Surrogate-model predictions

Q: What does ML-HSE06 give for the first-neighbour pair formed by substitutional Al on the In site and the P_O substitutional defect in InGaZnO4 (space group P2/m) (an ordered alloy)?
A: The pair binding energy (Al_In(0) + P_O(-1) → Al_In–P_O(-1)) is 0.23 eV.

Task: estimate the surrogate r2SCAN result for migration of interstitial barium in SiO2 (space group P3221) (α-quartz, charge +2).
Answer: migration barrier 0.46 eV

Task: estimate the estimated r2SCAN result for the F_C-V_C pair in the +1 charge state in 4H-SiC.
Answer: migration barrier 3.92 eV

Task: estimate the ML-estimated r2SCAN result for Pd substituting Ir and migrating via a Ir vacancy in Ir (fcc).
Answer: energy barrier for diffusion (excluding formation) 2.48 eV

Task: estimate the estimated r2SCAN result for migration of interstitial gold in BeO (space group P63mc) (wurtzite, charge 0).
Answer: migration barrier 0.87 eV

Task: estimate the surrogate HSE06 result for Cd on In's site next to Ga on P's site in zinc-blende InP (space group F-43m) (remark: shallow levels aren't counted).
Answer: +1/0 thermodynamic level (from VBM) 0.43 eV

Q: What does ML-HSE06 give for a complex of substitutional Ge on the Al sublattice and a V_O vacancy in rhombohedral LaAlO3 (remark: shallow levels aren't counted)?
A: The +3/+1 charge-state transition energy above the VBM is 3.04 eV.

Task: estimate the ML-estimated HSE06 result for the P_N substitutional defect and a single Si vacancy on neighbouring sites in β-Si3N4 (space group P63/m).
Answer: binding energy (positive if they attract) (P_N(+2) + v_Si(0) → P_N–v_Si(+2)) 8.12 eV

Q: What does ML-predicted HSE06 give for substitutional Al on the C site adjacent to Ga occupying one C site in diamond?
A: The binding energy in the neutral charge state is 2.89 eV.

Q: What does surrogate r2SCAN give for Co on interstitial sites with charge +1 in ZnTe (zinc-blende)?
A: The hopping barrier for long-range diffusion is 0.48 eV.

Task: estimate the ML-predicted HSE06 result for Mg on Ti's site next to interstitial F in anatase TiO2 (remark: shallow levels aren't counted).
Answer: charge transition level (-1/-3) below the conduction band minimum 2.1 eV

Task: estimate the ML-predicted HSE06 result for interstitial Be next to interstitial Na in wurtzite GaN (space group P63mc).
Answer: binding energy with pair and constituents neutral -0.13 eV